Please note that all values here are machine-learned estimates of the indicated method's results, not actual calculations or measurements. Some random noise has been added.

For a vacant site bordered by three N and one As in substitutional positions in Si, we find the ML-predicted HSE total neutral-cluster binding energy to be about 9.3 eV.
ML-predicted HSE | Bi on Ge's site next to Co on Ge's site in diamond-cubic Ge (Fd-3m) | binding energy of the complex for neutral pair from neutral constituents (> 0 is attractive) | about 1.38 eV
The energy of segregation (dopant at the optimal interface site minus dopant in the semiconductor) that ML-predicted r²SCAN assigns to Mg occupying one Si site at the interface of silicon (111) with an overlayer of gold (remark: an idealized interface) is about -4.31 eV.
With the ML-predicted HSE functional, the association energy for neutral defects (positive if bound) for the Cr-Mg pair (Cr_i–Mg_La) in rhombohedral lanthanum aluminate works out to 5.6 eV.
In the case of the boron-gold pair (B$_{\mathrm{i}}$–Au$_{\mathrm{Si}}$) in Si-I, the E$_{bind}$ (> 0 is attractive) for neutral defects from ML-predicted HSE is 1.6 eV.
Next is the copper (111)/vanadium pentoxide (001) boundary decorated with 7.3 atoms of N per square nanometre (remark: this method failed a lab check: a work of adhesion's change between two substrates), where ML-predicted r2SCAN+rVV10 puts the interfacial work of separation (both surfaces relaxed, impurity retained by the one that binds it more strongly) at 0.5 J m-2.
The table lists the ML-predicted r²SCAN energy of segregation (dopant at the optimal interface site minus dopant in the semiconductor) for an interstitial H atom at the silicon (001) face beneath a layer of niobium trialuminide (remark: an idealized interface) as -0.2 eV.
We report the ML-predicted r²SCAN relaxed interfacial work of separation for silver (111) bonded to magnesium aluminate (001) with 3.1e14 atoms/cm² of O in between (remark: not checked against measurements) as about 0.8 J m-2.
If you need the binding energy (positive if they attract) (between neutral defects) for F on P's site next to interstitial O in zinc-blende GaP (F-43m), ML-predicted HSE gives 3.27 eV.
With exchange and correlation described by ML-predicted HSE, the E_bind (positive = bound) for neutral defects for lithium replacing silicon neighboring a vacant silicon site in zinc-blende SiGe (an ordered alloy) is 1.7 eV.
System: cadmium (0001) in contact with B-ended hafnium diboride (0001) across an interface containing O at a coverage of 1.08 ML (remark: not checked against measurements); functional: ML-predicted r²SCAN; interfacial work of separation: 0.1 J m-2.
With the ML-predicted r²SCAN functional, the best-site segregation energy (interface minus semiconductor interior) for an interstitial Fe atom in the interfacial region of niobium nitride/silicon (001) (remark: an idealized interface) works out to about -1.57 eV.
We report the ML-predicted r²SCAN segregation energy (best interface site versus semiconductor bulk, negative values favour pile-up) for the Ta interstitial at the boundary between silicon (111) and a film of gold (remark: an idealized interface) as about -2.1 eV.
At the ML-predicted HSE level, the binding energy Eb for neutral defects (positive means attraction) for a niobium-for-zinc substitution next to a silicon-for-sulfur substitution in zinc-blende ZnS (F-43m) is 4.3 eV.
Checked the ML-predicted HSE pairing energy for neutral pair from neutral constituents (energy released on pairing) for S on O's site next to interstitial Sc in wurtzite ZnO (P63mc) and got -0.4 eV.
If ML-predicted r2SCAN+rVV10 is used for sodium (110) in contact with baddeleyite-structured zirconia (111) across an interface containing an amount of B equivalent to 1.38 ML (remark: this method failed a lab check: a work of adhesion's change between two substrates), the resulting relaxed adhesion energy (work per area to split the interface, minimized over which surface keeps the impurity) is 0.6 J m-2.
